Machine-learning estimates, not calculations

At the estimated HSE06 level, the Te_Si-Cr_i pair in silicon (remark: shallow levels aren't counted) shows a +2/+1 level, VBM-referenced of 0.47 eV.

According to estimated HSE06, phosphorus replacing a gallium atom paired with a nitrogen interstitial in wurtzite GaN has a binding energy with the Fermi level at mid-gap of 1.14 eV.

According to ML-predicted r2SCAN, Nb(Zr) diffusing via V(Zr) carrying total charge -3 in ZrO2 (tetragonal) has an activation energy for migration of 3.25 eV.

According to surrogate HSE06, Ta on Zr's site next to interstitial H in Hf0.5Zr0.5O2 in hafnia's polar orthorhombic form, with Hf and Zr in alternate (001) planes has a complex binding energy, Ta_Zr(-2) + H_i(-1) → Ta_Zr–H_i(-3) of 0.41 eV.

At the surrogate HSE06 level, interstitial N and the Fe interstitial side by side in monoclinic HfO2 in P21/c (remark: shallow levels aren't counted) shows an energy of the +2/+1 transition above the valence band top of 2.09 eV.

According to ML-predicted HSE06, the nearest-neighbour pair of the In-on-Zn substitution and Hf substituting for Zn in zincite (ZnO) has an energy released by the reaction Hf_Zn(+2) + In_Zn(+1) → Hf_Zn–In_Zn(+3) of -0.87 eV.

According to ML-HSE06, a single Nb atom replacing Ti immediately neighbouring substitutional C on the Ti site in rutile TiO2 has a binding energy (Fermi level at mid-gap) of 0.22 eV.

According to ML-predicted HSE06, C_i(+4) in Al2O3 (θ-phase) has a hopping barrier for long-range diffusion of 1.58 eV.

According to estimated HSE06, a complex of a Cd_In substitution and gallium on the phosphorus site in cubic InP in F-43m (remark: shallow levels aren't counted) has a position of the +1/0 level above the VBM of 0.43 eV.

At the ML-predicted r2SCAN level, K on the C site paired with a C vacancy in charge state -1 in SiC in F-43m (3C) shows an energy barrier for diffusion (excluding formation) of 4.77 eV.

According to ML-predicted HSE06, a nearest-neighbor pair of an iron atom at an interstitial site and a missing oxygen atom in rock-salt MgO has a stabilization energy of the pair in v_O(+2) + Fe_i(+3) → v_O–Fe_i(+5) of -2.11 eV.

At the surrogate HSE06 level, C on O's site next to Se on O's site in bixbyite In2O3 in Ia-3 (remark: shallow levels aren't counted) shows a thermodynamic +8/+6 level above the valence band of 0.03 eV.